A fitted model's guesses for known or invented materials:

Q: What does ML-HSE06 with spin–orbit coupling give for In0.3125Al0.6875As0.3125Sb0.6875/Al0.625Ga0.375As0.75Sb0.25 on GaSb(001) (remark: this method failed a lab check)?
A: The valence band step from Al₀.₆₂₅Ga₀.₃₇₅As₀.₇₅Sb₀.₂₅ to In₀.₃₁₂₅Al₀.₆₈₇₅As₀.₃₁₂₅Sb₀.₆₈₇₅ is 0.03 eV.

Task: estimate the ML-r2SCAN result for amorphous Ti51Fe38W11 oxide (remark: a learned potential made the glass).
Answer: total dielectric constant (electronic + ionic) 22.3

Task: estimate the ML-r2SCAN+rVV10 with HSE06 band edges result for a K₂O(110)/Mg₂Si(110) stack, coincidence cell 2.
Answer: valence band step from Mg₂Si to K₂O -2.59 eV

Q: What does ML-r2SCAN give for a (103)-oriented HfZr₈ surface [#139]?
A: The work function is 3.62 eV.

Q: What does ML-HSE06 with spin–orbit coupling give for the junction between ZnCdSe (37.5% Zn) and ZnMgSe (12.5% Zn), coherently strained to (001)-oriented InP (remark: this method failed a lab check)?
A: The conduction band step from Zn₀.₃₇₅Cd₀.₆₂₅Se to Zn₀.₁₂₅Mg₀.₈₇₅Se is 0.94 eV.

Task: estimate the ML-r2SCAN result for a dilute Sn impurity in molybdenum.
Answer: solution energy relative to the elemental solute 0.58 eV

Task: estimate the ML-r2SCAN result for a (001)-oriented Li₂HfMg₄ surface [#139].
Answer: CO adsorption energy using the regularized-restored SCAN (r²SCAN) functional -1.26 eV

Task: estimate the ML-r2SCAN result for a (101̄3)-oriented ThFe₂Zn₃ surface [#191].
Answer: surface energy σ 1.51 J/m2

Q: What does ML-r2SCAN+rVV10 give for Cs₂Ni₂PtSe₄ [#69]?
A: The formation enthalpy is -0.79 eV/atom.

Task: estimate the ML-HSE06 result for RbAg3ZrSe4 [P-43m].
Answer: electronic contribution to the dielectric constant 4.68

Task: estimate the ML-r2SCAN+D4 result for a (110)-oriented CrSeS surface [#11].
Answer: work function 5.86 eV

Q: What does ML-r2SCAN give for a (031)-oriented weberite Na₂MgScF₇ surface?
A: The ionization potential is 8.19 eV.

Task: estimate the ML-r2SCAN result for a-Al₂O₃ with a Tc₃W metal gate (remark: a learned potential made the glass).
Answer: unrelaxed work of separation 2.22 J/m2

Q: What does ML-r2SCAN give for a stack with Co oxide between amorphous SiO₂ and amorphous HfO₂ at a coverage of 3.6×10¹⁴ cations/cm² (remark: a learned potential made the glass; this method failed a lab check; the HfO2 is largely crystalline)?
A: The threshold voltage shift ΔV_th is -0.183 V.

Q: What does ML-r2SCAN with HSE06 band edges give for HfMo₂ on a 3C-SiC(001) substrate (remark: this method failed a lab check)?
A: The n-type Schottky barrier is 0.42 eV.

Task: estimate the ML-r2SCAN result for a dilute Hf solute in Ni [Fm-3m].
Answer: solution energy relative to the elemental solute -1.00 eV

Q: What does ML-r2SCAN+rVV10 with HSE06 band edges give for P4/mmm MnPt(110) on Pnma Sr2Si(100) (remark: this method failed a lab check)?
A: The n-type Schottky barrier is 0.22 eV.

Task: estimate the ML-r2SCAN+rVV10 result for Sn₄Se₇ [#5].
Answer: estimated VBM–CBM gap 0.46 eV

Task: estimate the ML-r2SCAN+rVV10 result for SrMgSn2Se3S3 [P2/c].
Answer: formation enthalpy -1.06 eV/atom

Q: What does ML-HSE06 give for K₂Ca(TeO₃)₂ [#166]?
A: The estimated VBM–CBM gap is 4.91 eV.

Q: What does ML-r2SCAN+rVV10 give for Ca₄Sc₂Sb [#122]?
A: The shear modulus μ is 17.0 GPa.

Q: What does ML-r2SCAN give for amorphous Mo69La29Ta2 oxide (remark: a learned potential made the glass)?
A: The total dielectric constant (electronic + ionic) is 14.8.

Q: What does ML-r2SCAN give for MgPdGa₄ [#63]?
A: The plasma frequency is 5.83 eV.

Task: estimate the ML-r2SCAN result for a dilute Sn impurity in manganese metal [#217].
Answer: solution energy relative to the elemental solute -0.26 eV